Estimates from a network trained on simulations for materials that may not exist (not simulated directly)

Calculations on AlHf2Co2 intermetallic (Immm, orthorhombic) with ML-r²SCAN yield a plasma energy ħω_p of 3.6 eV.